Crystal; Theory; Remark; Formation energy E_f [eV/atom]
amorphous Ge17Te6Se77; ML-r²SCAN+rVV10; a learned potential made the glass; -0.07
amorphous (TeO2)0.67(HfO2)0.13(BaO)0.11(TiO2)0.09; ML-r²SCAN+rVV10; a learned potential made the glass; -1.85
amorphous Ga20Te71Se9; ML-r²SCAN+rVV10; a learned potential made the glass; -0.13
amorphous Ge8Te21Se71; ML-r²SCAN+rVV10; a learned potential made the glass; 0.04